At the ML-r2SCAN+U+rVV10 level, KVCl4 (potassium vanadium chloride) (I-4) (temperature: 300 K) shows an isotopically pure lattice thermal conductivity of 0.64 W/(m K).
At the ML-r2SCAN+rVV10 level, NaLiThBr6 (sodium lithium thorium bromide) (P21) shows a mean electron mass of 30 electron masses.
At the ML model of a dielectric-dependent hybrid + spin-orbit coupling level, a PbTiO3/YxBi1−xScO3 (x = 0.5) heterostructure, coherently strained to (001)-oriented SrTiO3 (remark: this method failed a lab check) shows an electron barrier from the first layer into the second of 1.70 eV.
At the ML-r2SCAN meta-GGA level, CaMg3Al8Sn4N16(111) (P-1) shows an ionization potential of 4.54 eV.
According to ML-r2SCAN+rVV10, a neutral Te vacancy in AgInTeS (I212121) (Te-rich) has a defect formation energy of 1.79 eV.
According to ML-r2SCAN+rVV10, FeSbS (P21/c) has a mean lattice thermal conductivity with one isotope of each element at 300 K by the Boltzmann equation in r2SCAN of 20.1 W/(m K).
According to ML-HSE06 + spin-orbit coupling, MgSe/Al0.8125Ga0.1875As on Zn0.125Cd0.875Te(001) (remark: this method failed a lab check) has a hole barrier from the first layer into the second of -1.53 eV.
According to ML-r2SCAN with HSE06 band edges, TaMoN deposited on AlGaN2(0001) (remark: this method failed a lab check) has an electron barrier of 1.39 eV.
At the ML-r2SCAN+rVV10 level, La3AsS2(017) (Immm) shows a surface energy of 0.90 J/m².
According to ML-r2SCAN meta-GGA, intermetallic RuRh5Al6 (Pm) has a shear modulus of 114 GPa.
At the ML-r2SCAN+rVV10 level, CaU2O2Br10 (P-1) shows an estimated band gap of 1.43 eV.
At the ML-r2SCAN+rVV10 level, LaGa3F12 (lanthanum gallium fluoride) (P3112) shows a hole mass of 18.1 m_e.